Properties predicted by machine learning for possibly hypothetical materials (not first-principles results).

HfS2(0001)/BaSnO3(100), lattice match 2
functional: ML-r²SCAN+rVV10
remark: this method failed a lab check
work of separation W_sep: 0.46 J/m2

MgF2(100)/GdTaO4(001), lattice match 4
functional: ML-r²SCAN+rVV10
remark: this method failed a lab check
work of separation W_sep: 1.40 J/m2

tetragonal GeO2(100)/monoclinic BiVO4(010)
functional: ML-r²SCAN+rVV10
remark: this method failed a lab check
work of separation W_sep: 1.10 J/m2

WN(0001)/BaB2O4(11-20)
functional: ML-r²SCAN+rVV10
remark: this method failed a lab check
work of separation W_sep: 1.30 J/m2

BeTe(110)/Ge3N4(10-10), lattice match 2
functional: ML-r²SCAN+rVV10
remark: this method failed a lab check
work of separation W_sep: 1.49 J/m2

BiFeO3(11-20)/Si(110)
functional: ML-r²SCAN+rVV10
remark: this method failed a lab check
work of separation W_sep: 2.77 J/m2

I-42m NiSi3P4(102) on F-43m BiSb(110)
functional: ML-r²SCAN+rVV10
remark: this method failed a lab check
work of separation W_sep: 0.78 J/m2

Al(100)/TlInSe2(211)
functional: ML-r²SCAN+rVV10
remark: this method failed a lab check
work of separation W_sep: 0.62 J/m2

SrTiO3(110)/SrIn2P2(0001)
functional: ML-r²SCAN+rVV10
remark: this method failed a lab check
work of separation W_sep: 1.00 J/m2

MgPdF6(01-12)/trigonal SiO2(01-11), lattice match 3
functional: ML-r²SCAN+rVV10
remark: this method failed a lab check
work of separation W_sep: 1.26 J/m2

MnF2(100)/LiZnN(110)
functional: ML-r²SCAN+rVV10
remark: this method failed a lab check
work of separation W_sep: 1.25 J/m2

LuPO4(100)/cubic GaN(110)
functional: ML-r²SCAN+rVV10
remark: this method failed a lab check
work of separation W_sep: 1.21 J/m2